Machine-learning estimates, not calculations

With ML-predicted HSE06, we obtain for C on O's site next to W on Hf's site in HfO2 [Pca21] a binding energy (positive if they attract) (between neutral defects) of 3.14 eV.
Calculations on a complex of a lanthanum-for-aluminum substitution and a boron-for-aluminum substitution (La_{Al}–B_{Al}) in sapphire (Al2O3) with ML-estimated HSE06 yield a binding energy (positive if they attract) (B_Al(0) + La_Al(0) → B_Al–La_Al(0)) of 0.63 eV.
Calculations on a complex of a nickel interstitial and a fluorine-for-carbon substitution (Ni_{i}–F_{C}) in 4H-SiC with ML-predicted HSE06 yield a binding energy (positive if they attract) (between neutral defects) of 1.81 eV.